Compound; Space group; Theory; Remark; Maximum zone-center phonon frequency (no LO-TO splitting) [1/cm]
RbTaNb₂O₈; P1, no. 1; ML-DFT-r2SCAN; without LO-TO splitting; 949
Ba2CaY6O12; R-3; ML-DFT-r2SCAN; without LO-TO splitting; 616
Li₂MgO₂; P6₃/mmc, no. 194; ML-DFT-r2SCAN; without LO-TO splitting; 690
Sc₂Cr₃S₁₂; C2/m, no. 12; ML-DFT-HSE06; without LO-TO splitting; 482